Compound; Space group; Theory; Absorption threshold for vertical transitions at α = 1 μm⁻¹ [eV]
CeNaBrCl4; C2/m; ML-r²SCAN+rVV10 shifted to the HSE06 gap; 2.36
ZnP2F7; P2_1; ML-r²SCAN+U shifted to the HSE06 gap; 4.27
VScSr2O6; Fm-3m; ML-r²SCAN shifted to the HSE06 gap; 2.96
C2GdAl3O8; Pn-3m; ML-r²SCAN shifted to the HSE06 gap; 5.12
C3H3FO2Te2; P2_1/c; ML-r²SCAN+rVV10 shifted to the HSE06 gap; 2.57
Bi6ZnO16S2; C2; ML-r²SCAN shifted to the HSE06 gap; 4.50
CaLaNiNbO6; P1; ML-r²SCAN+U shifted to the HSE06 gap; 4.72
C16Zn10F4O4; P-1; ML-r²SCAN+rVV10 shifted to the HSE06 gap; 2.65
SnGa2Te4; Cmce; ML-r²SCAN+rVV10 shifted to the HSE06 gap; 1.37
In3AuTe5; P1; ML-r²SCAN shifted to the HSE06 gap; 1.05
Hg2Be6Na2I15Br3; Cm; ML-r²SCAN shifted to the HSE06 gap; 3.14
IrZnBa3O6; C2/c; ML-r²SCAN shifted to the HSE06 gap; 1.52
bismuth stannate (Bi2Sn2O7); Fd-3m; ML-r²SCAN shifted to the HSE06 gap; 4.28
RbI2Ge2Br7; Imm2; ML-r²SCAN+rVV10 shifted to the HSE06 gap; 2.44
ZrNiY2O6; P2_1/c; ML-r²SCAN+U shifted to the HSE06 gap; 5.32
SrLaAuSeS2; Cmcm; ML-r²SCAN+rVV10 shifted to the HSE06 gap; 2.51
Na2Li4Mo6O21; R-3; ML-r²SCAN shifted to the HSE06 gap; 5.21
Cs2Zn3B2P4O17; P-1; ML-r²SCAN shifted to the HSE06 gap; 7.31
CdS4; C2/c; ML-r²SCAN+rVV10 shifted to the HSE06 gap; 2.52
PdGeF6; P-31c; ML-r²SCAN shifted to the HSE06 gap; 4.46
CaCs2I3Cl; Immm; ML-r²SCAN+rVV10 shifted to the HSE06 gap; 5.23
Sn3H5LiO2; I4; ML-r²SCAN+rVV10 shifted to the HSE06 gap; 2.94
Y2O2(SeO4); I-42m; ML-r²SCAN shifted to the HSE06 gap; 5.79
ordered Hg0.125Zn0.875Te; F-43m; ML-r²SCAN+rVV10 shifted to the HSE06 gap; 1.77
MoNiLa2O6; P2_1/c; ML-r²SCAN+U shifted to the HSE06 gap; 1.85
Sn3As2O8; P2_1; ML-r²SCAN shifted to the HSE06 gap; 4.04
zirconyl sulfate (ZrO(SO4)); Pnma; ML-r²SCAN shifted to the HSE06 gap; 5.47
(SH4)(S3O4); P21/c; ML-r²SCAN+rVV10 shifted to the HSE06 gap; 4.16
OsPuSBr4Cl; Cmcm; ML-r²SCAN+rVV10 shifted to the HSE06 gap; 1.61
RbTlW4Se6; P-1; ML-r²SCAN shifted to the HSE06 gap; 1.71
B9H13NHg4; P2_1; ML-r²SCAN+rVV10 shifted to the HSE06 gap; 2.53
Al2UHoAsO10; Cm; ML-r²SCAN shifted to the HSE06 gap; 3.81